Estimates from a network trained on simulations for known or invented materials (not simulated directly):

Compound & Functional & Remark & Result \\
\hline
β-Al1.5In0.5O3/β-Al0.25In0.25Ga1.5O3 on β-Ga2O3(001) & an ML model of a dielectric-dependent hybrid with spin–orbit coupling & this method failed a lab check & valence-band offset (β-Al$_{1.5}$In$_{0.5}$O$_3$ minus β-Al$_{0.25}$In$_{0.25}$Ga$_{1.5}$O$_3$) -0.3 eV \\
interface of β-(Al$_x$In$_{1-x}$)$_2$O$_3$ (x = 0.75) with β-Al$_x$In$_{1-x}$GaO$_3$ (x = 0.75), pseudomorphic on β-In$_{0.25}$Ga$_{1.75}$O$_3$($\bar{2}$01) & an ML model of a dielectric-dependent hybrid with spin–orbit coupling & this method failed a lab check & valence-band offset (β-Al$_{1.5}$In$_{0.5}$O$_3$ minus β-Al$_{0.75}$In$_{0.25}$GaO$_3$) -0.2 eV \\
interface of PbTiO$_3$ with Ba$_{0.5}$Pb$_{0.5}$Zr$_{0.75}$Ge$_{0.25}$O$_3$, pseudomorphic on LaSc$_{0.75}$In$_{0.25}$O$_3$(001) & an ML model of a dielectric-dependent hybrid with spin–orbit coupling & this method failed a lab check & valence-band offset (PbTiO$_3$ minus Ba$_{0.5}$Pb$_{0.5}$Zr$_{0.75}$Ge$_{0.25}$O$_3$) 0.5 eV \\
interface of AgTaO$_3$ with SrHfO$_3$, pseudomorphic on AgTa$_{0.25}$Sb$_{0.75}$O$_3$(001) & an ML model of a dielectric-dependent hybrid with spin–orbit coupling & this method failed a lab check & valence-band offset (AgTaO$_3$ minus SrHfO$_3$) 1.0 eV \\
CaSnO3/Sr0.5Pb0.5Sn0.25Ti0.75O3 on SrTiO3(001) & an ML model of a dielectric-dependent hybrid with spin–orbit coupling & this method failed a lab check & valence-band offset (CaSnO$_3$ minus Sr$_{0.5}$Pb$_{0.5}$Sn$_{0.25}$Ti$_{0.75}$O$_3$) -1.8 eV \\
interface of Sr$_{0.5}$Pb$_{0.5}$Zr$_{0.75}$Hf$_{0.25}$O$_3$ with PbTi$_x$Ge$_{1-x}$O$_3$ (x = 0.25), pseudomorphic on SrTiO$_3$(001) & an ML model of a dielectric-dependent hybrid with spin–orbit coupling & this method failed a lab check & valence-band offset (Sr$_{0.5}$Pb$_{0.5}$Zr$_{0.75}$Hf$_{0.25}$O$_3$ minus PbTi$_{0.25}$Ge$_{0.75}$O$_3$) 0.1 eV \\
interface of BiScO$_3$ with CaZr$_x$Sn$_{1-x}$O$_3$ (x = 0.25), pseudomorphic on SrTiO$_3$(001) & an ML model of a dielectric-dependent hybrid with spin–orbit coupling & this method failed a lab check & valence-band offset (BiScO$_3$ minus CaZr$_{0.25}$Sn$_{0.75}$O$_3$) 1.6 eV \\
interface of KNbO$_3$ with SrHf$_x$Ti$_{1-x}$O$_3$ (x = 0.5), pseudomorphic on Ba$_{0.5}$Pb$_{0.5}$TiO$_3$(001) & an ML model of a dielectric-dependent hybrid with spin–orbit coupling & this method failed a lab check & valence-band offset (KNbO$_3$ minus SrHf$_{0.5}$Ti$_{0.5}$O$_3$) 0.2 eV \\
interface of LaInO$_3$ with LaIn$_x$Lu$_{1-x}$O$_3$ (x = 0.25), pseudomorphic on CaSnO$_3$(001) & an ML model of a dielectric-dependent hybrid with spin–orbit coupling & this method failed a lab check & valence-band offset (LaInO$_3$ minus LaIn$_{0.25}$Lu$_{0.75}$O$_3$) -0.2 eV \\
interface of Ba$_{0.5}$Pb$_{0.5}$Ti$_{0.5}$Ge$_{0.5}$O$_3$ with SrZr$_x$Hf$_{1-x}$O$_3$ (x = 0.75), pseudomorphic on NdScO$_3$(001) & an ML model of a dielectric-dependent hybrid with spin–orbit coupling & this method failed a lab check & valence-band offset (Ba$_{0.5}$Pb$_{0.5}$Ti$_{0.5}$Ge$_{0.5}$O$_3$ minus SrZr$_{0.75}$Hf$_{0.25}$O$_3$) 1.1 eV \\
interface of Ba$_{0.5}$Pb$_{0.5}$Hf$_{0.5}$Sn$_{0.5}$O$_3$ with KNb$_x$Sb$_{1-x}$O$_3$ (x = 0.75), pseudomorphic on BaSn$_{0.25}$Ti$_{0.75}$O$_3$(001) & an ML model of a dielectric-dependent hybrid with spin–orbit coupling & this method failed a lab check & valence-band offset (Ba$_{0.5}$Pb$_{0.5}$Hf$_{0.5}$Sn$_{0.5}$O$_3$ minus KNb$_{0.75}$Sb$_{0.25}$O$_3$) 0.5 eV \\
KTa0.5Sb0.5O3/KNb0.5Sb0.5O3 on SrTiO3(001) & an ML model of a dielectric-dependent hybrid with spin–orbit coupling & this method failed a lab check & valence-band offset (KTa$_{0.5}$Sb$_{0.5}$O$_3$ minus KNb$_{0.5}$Sb$_{0.5}$O$_3$) -0.2 eV \\